{"compound": "LaBiSb₂Ir₂O₁₂", "space_group": "No. 162", "method": "ML-HSE06", "predicted band gap [eV]": 1.4}
{"compound": "Cs₂CeZr₆USe₈S₁₀", "space_group": "No. 225", "method": "ML-HSE06", "predicted band gap [eV]": 1.2}
{"compound": "Li2ZrO2Se", "space_group": "Pmna", "method": "ML-HSE06", "predicted band gap [eV]": 3.3}
{"compound": "Sr₃CdTi₄O₁₂", "space_group": "No. 229", "method": "ML-HSE06", "predicted band gap [eV]": 3.5}
{"compound": "Si₅H₈ClNAl₃", "space_group": "No. 19", "method": "ML-HSE06", "predicted band gap [eV]": 2.6}
{"compound": "Ca₆As₂PI₃", "space_group": "No. 12", "method": "ML-HSE06", "predicted band gap [eV]": 2.3}
{"compound": "C₁₉H₁₂ClNO", "space_group": "No. 4", "method": "ML-HSE06", "predicted band gap [eV]": 3.2}
{"compound": "LaTaNbNiO₈", "space_group": "No. 9", "method": "ML-GW (G0W0 from r2SCAN)", "predicted band gap [eV]": 1.5}
{"compound": "monazite-type SrSeO₄", "method": "ML-GW (G0W0 from r2SCAN)", "predicted band gap [eV]": 7.4}
{"compound": "AuScSnS3", "space_group": "Pnma", "method": "ML-HSE06", "predicted band gap [eV]": 0.8}
{"compound": "Ta₃P₅", "space_group": "No. 63", "method": "ML-HSE06+D3", "predicted band gap [eV]": 0.0}
{"compound": "Si₆H₆CdN₈O₄", "space_group": "No. 15", "method": "ML-HSE06", "predicted band gap [eV]": 5.3}
{"compound": "Zn3SeO2", "space_group": "Cmc21", "method": "ML-HSE06", "predicted band gap [eV]": 2.2}
{"compound": "RhOI", "space_group": "No. 31", "method": "ML-HSE06", "predicted band gap [eV]": 1.3}
{"compound": "PdS₂", "space_group": "No. 2", "method": "ML-HSE06 with spin-orbit coupling", "predicted band gap [eV]": 1.3}
{"compound": "Zn₂ScAlSeS₄", "space_group": "No. 38", "method": "ML-HSE06", "predicted band gap [eV]": 2.3}
{"compound": "rhombohedral GaF₃", "method": "ML-GW (G0W0 from r2SCAN)", "predicted band gap [eV]": 10.0}
{"compound": "LaNd₂In₉B₈O₃₀", "space_group": "No. 1", "method": "ML-GW (G0W0 from r2SCAN)", "remark": "4f levels left out", "predicted band gap [eV]": 5.0}
{"compound": "TeCrO2", "space_group": "P63/mmc", "method": "ML-HSE06", "predicted band gap [eV]": 0.0}
{"compound": "In3Ag3PtAu16", "space_group": "P2/m", "method": "ML-HSE06", "predicted band gap [eV]": 0.0}
{"compound": "Ca₄Mg₅Rh₂O₄", "space_group": "No. 139", "method": "ML-HSE06", "predicted band gap [eV]": 0.0}
{"compound": "ThMo₆S₈", "space_group": "No. 148", "method": "ML-HSE06", "predicted band gap [eV]": 1.3}
{"compound": "Os16H12Mn3N2O16", "space_group": "P-1", "method": "ML-HSE06", "predicted band gap [eV]": 1.3}
{"compound": "Nd₂Sc₂₈Sb₂₂As₇", "space_group": "No. 87", "method": "ML-GW (G0W0 from HSE06)", "remark": "4f levels left out", "predicted band gap [eV]": 0.2}
{"compound": "Pt₁₄B₄C₁₇", "space_group": "No. 160", "method": "ML-HSE06", "predicted band gap [eV]": 0.0}
{"compound": "BaPdO₃", "space_group": "No. 62", "method": "ML-HSE06", "predicted band gap [eV]": 2.8}
{"compound": "AlIn₂Si₆As₁₁", "space_group": "No. 20", "method": "ML-HSE06", "predicted band gap [eV]": 1.5}
{"compound": "K₂BiNbO₆", "space_group": "No. 225", "method": "ML-G0W0 with spin-orbit coupling", "predicted band gap [eV]": 2.2}
{"compound": "SrBON", "space_group": "No. 167", "method": "ML-HSE06", "predicted band gap [eV]": 4.5}
{"compound": "Ca4SnGeSe2S4", "space_group": "Ibca", "method": "ML-HSE06", "predicted band gap [eV]": 1.1}
{"compound": "KNaWO₄", "space_group": "No. 62", "method": "ML-HSE06", "predicted band gap [eV]": 6.4}
{"compound": "NaTl₂SrBr₅", "space_group": "No. 36", "method": "ML-HSE06", "predicted band gap [eV]": 3.9}